Estimates from a network trained on simulations for materials that may not exist:

* AgZn2InS4 in Cm, P_S center: an ML model of the study of a defect (r²SCAN+rVV10, against HSE06's band edges) (remark: further charges may be stable) defect's formation energy in mid-gap, under the growth that favours it 1.0 eV
* TiCoSb in F-43m, N_Sb center, growth conditions most conducive to defect formation: ML-r²SCAN with HSE06 band edges (remark: further charges may be stable) formation energy with Fermi level in mid gap 6.6 eV
* ordered IrAlTe1.5Se0.5 in C2, V_Al center, growth conditions most conducive to defect formation: ML-r²SCAN+rVV10 with HSE06 band edges (remark: further charges may be stable) formation energy with Fermi level in mid gap 2.3 eV
* CaSiO3 in P2_1/c, Li_i center: an ML model of the study of a defect (r²SCAN, against HSE06's band edges) (remark: further charges may be stable) defect's formation energy in mid-gap, under the growth that favours it -0.4 eV